These calculated values have been blurred a little, so none is exact.

Modelling monolayer Mo0.25W0.75Se2 stacked on monolayer WSSe with approximate r²SCAN+rVV10 with HSE06 band edges, one finds that the CBM of the top layer relative to the bottom layer is 0.0 eV.
Next is HfSe2 on PtTeSe, where approximate r²SCAN+rVV10 with HSE06 band edges puts the CBM of the top layer relative to the bottom layer at -0.29 eV.
In the approximate r²SCAN+rVV10 with HSE06 band edges description of monolayer SnS stacked on monolayer MoSeS, the CBM of the top layer relative to the bottom layer is 1.4 eV.
When monolayer TeO2 stacked on monolayer ZrNI is treated with approximate r²SCAN+rVV10 with HSE06 band edges, the CBM of the top layer relative to the bottom layer is 1.44 eV.
In approximate r²SCAN+rVV10 with HSE06 band edges, the CBM of the top layer relative to the bottom layer associated with monolayer PbFI stacked on monolayer WTe2 is -0.8 eV.
Next is monolayer ZrSeS stacked on monolayer GeSe (remark: unreliable, as it has next to no gap), where approximate r²SCAN+rVV10 with HSE06 band edges puts the CBM of the top layer relative to the bottom layer at -1.27 eV.
If you need the CBM of the top layer relative to the bottom layer for monolayer Bi2Te3 stacked on monolayer Sb2Te2Se, approximate r²SCAN+rVV10 with HSE06 band edges gives -0.73 eV.
Property: CBM of the top layer relative to the bottom layer; system: monolayer Mo0.25W0.75S2 stacked on monolayer WTeSe; approximate r²SCAN+rVV10 with HSE06 band edges value: -0.26 eV.
As for monolayer HfS2 stacked on monolayer SnSe (remark: unreliable, as it has next to no gap), the CBM of the top layer relative to the bottom layer with approximate r²SCAN+rVV10 with HSE06 band edges comes out at -1.16 eV.
With exchange and correlation described by approximate r²SCAN+rVV10 with HSE06 band edges, the CBM of the top layer relative to the bottom layer for SnO on BiOCl is about 2.64 eV.
The CBM of the top layer relative to the bottom layer for HfSeS on HfS2, according to approximate r²SCAN+rVV10 with HSE06 band edges, is about 0.1 eV.
What does approximate r²SCAN+rVV10 with HSE06 band edges give for the CBM of the top layer relative to the bottom layer of monolayer BiTeBr stacked on monolayer MoTe2 (remark: unreliable, as it has next to no gap)? -1.88 eV.
The short answer is that the approximate r²SCAN+rVV10 with HSE06 band edges CBM of the top layer relative to the bottom layer for HfNI on HgI2 is 0.16 eV.
